chromium arsenate (Cmcm, no. 63), (130) face / ML-r2SCAN+U / filled surface states above valence top: 0.281 eV